Na₉Cu₇O₈ [Amm2] by ML-r²SCAN+U -> valence-band hole effective mass 7 mₑ
Hf [Fm-3m], dilute Si solute by ML-r2SCAN -> solution energy relative to the elemental solute -0.5 eV
Zr₈TiNb₇B₁₆ [P-1] by ML-r2SCAN -> shear modulus of elasticity 173 GPa
LiAcTeO₅ [P2₁2₁2] by ML-r2SCAN -> bulk modulus B0 97 GPa
MgCuAl [Cmcm], (010) surface by ML-r2SCAN -> specific surface energy 1.1 J/m^2
Pb(100)/1L arsenene by ML-r²SCAN+rVV10 -> unrelaxed work of separation W_sep 0.4 J/m^2
KNbO3/La0.5Y0.5Al0.25Sc0.75O3 on AgSbO3(001) by an ML model of a dielectric-dependent hybrid + spin-orbit coupling (remark: this method failed a lab check) -> Ec(La₀.₅Y₀.₅Al₀.₂₅Sc₀.₇₅O₃) - Ec(KNbO₃) 3.5 eV
Al alloyed with Mo (T = 800 K) by ML-r2SCAN -> Gibbs energy of GB segregation -0.3 eV
SrHo2NiO5 [Immm], (110) surface by ML-r²SCAN+U -> specific surface energy 1.2 J/m^2
Ba₂La₂CaIr₂O₁₂ [C2], (101) surface by ML-r2SCAN -> specific surface energy 0.9 J/m^2
RhTe₂/1L MoSSe (S side down) by ML-r²SCAN+rVV10 with HSE06 band edges (remark: this method failed a lab check) -> n-type Schottky barrier height 0.6 eV
SrCa3Sb4 [P-62m] by ML-r2SCAN -> plasma frequency 1.3 eV
InAs/SiGe (Ge fraction 0.90625) heterojunction on a (001) GaAs substrate by ML-HSE06 + spin-orbit coupling (remark: this method failed a lab check) -> Ev(InAs) - Ev(Si₀.₀₉₃₇₅Ge₀.₉₀₆₂₅) -0.1 eV
WSe₂(0001) covered by PbTe(100) by ML-r²SCAN+rVV10 with HSE06 band edges -> Ev(PbTe) - Ev(WSe₂) 0.3 eV
Ca(111)/rutile-type MgF₂(100) by ML-r²SCAN+rVV10 (remark: this method failed a lab check) -> work of separation 0.6 J/m^2
Zn₃Al₁₃ [Amm2], (100) surface by ML-r2SCAN -> specific surface energy 0.9 J/m^2
Mg3AlGaO6 [R3m], at 300 K by ML-r2SCAN -> lattice contribution to thermal conductivity in the isotopically pure limit 28 W m-1 K-1
LiGaTe₂ [I-42d] by ML-HSE06 -> total (electronic + ionic) dielectric constant 9
Ni₂UO₂(PO₄)₂ [C2/m] by ML-r²SCAN+U -> valence-band hole effective mass 4 mₑ
ZnGaCN₃ [P-42₁m], (110) surface, from the bulk band edges by ML-HSE06 -> E_vac − E_VBM 6.9 eV
Sc₃LaN [P-3m1] by ML-r2SCAN -> predicted VBM–CBM gap 0.0 eV
ZrAlB₆SN₆ [P6₃mc] by ML-r2SCAN (remark: without LO-TO splitting) -> highest phonon wavenumber at q = 0 (without LO–TO splitting) 1164 cm^-1
KYGa₂Pd₆Se₁₃ [P2₁] by ML-r²SCAN+rVV10 -> total (electronic + ionic) dielectric constant 16
Si/Si₀.₅₆₂₅Ge₀.₃₁₂₅Sn₀.₁₂₅ heterojunction on a (001) Si₀.₃₁₂₅Ge₀.₆₈₇₅ substrate by ML-HSE06 + spin-orbit coupling (remark: this method failed a lab check) -> Ec(Si₀.₅₆₂₅Ge₀.₃₁₂₅Sn₀.₁₂₅) - Ec(Si) 0.5 eV